Predictions of a model fitted to DFT for real and hypothetical materials (not calculations)

[ML-r²SCAN with HSE06 band edges] Zr₂Ga contact on Si (111), with interfacial Be (remark: this method failed a lab check): electron barrier height = 0.4 eV
[ML-r²SCAN+rVV10] Tl (0001) contact to monolayer Bi₂Se₃: unrelaxed W_sep = 0.5 J m-2
[ML-HSE06 hybrid DFT] KHF₂ (space group I4/mcm, No. 140), V(H) center (remark: further charges may be stable): (-/0) thermodynamic transition level above the valence band edge = 3.0 eV
[ML-r²SCAN+rVV10 with HSE06 band edges] Os (0001) contact to monolayer PtSe₂ (remark: this method failed a lab check): electron barrier height = 1.1 eV
[ML-r²SCAN+rVV10 with HSE06 band edges] cubic CdS (110)/CuCl (110): VBO (CdS − CuCl) = -1.0 eV
[ML-r2SCAN meta-GGA] Ag15Bi14Ir3Se12S24 (space group P4/n): effective mass of a hole (m*_h) = 1.4 m_0
[ML-BEEF-vdW, on RPBE's structures] (213)-oriented RuAu₂Zn₅ surface (space group I4/mmm, No. 139): ΔE_ads of Cl* (DFT, BEEF-vdW) = -1.0 eV
[ML-r²SCAN with HSE06's shift] amorphous B82La12Si6 oxide (remark: a learned potential made the glass; this method failed a lab check): predicted Tauc gap = 6.9 eV
[ML-r²SCAN+rVV10] Ag (100) contact to monolayer SnS₂: unrelaxed W_sep = 0.9 J m-2
[ML-r2SCAN meta-GGA] (11̄1)-oriented NbNi₂Al₃ surface (space group P1, No. 1): DFT-r2SCAN NH₃ adsorption energy = -1.2 eV
[ML-r2SCAN meta-GGA] Al7PtGe8 (space group P-1), Al and Pt on each other's sites, charge: 0: site-exchange energy for two neighboring atoms = 1.7 eV
[ML-DFT (PBEsol)] (221)-oriented Sr₂Ti₆Si₁₂Ag₃Ge₃ surface (space group Cc, No. 9): surface energy per unit area = 1.3 J m-2